ML-r2SCAN+rVV10 predicts that amorphous Si0.51B0.42Ti0.07O1.79 (remark: a learned potential made the glass) has a mass per unit volume of 2.14 g/cc.
ML-DFT-r2SCAN predicts that the A15 Nb3Bi (310) surface has a surface energy σ of 1.94 J/m2.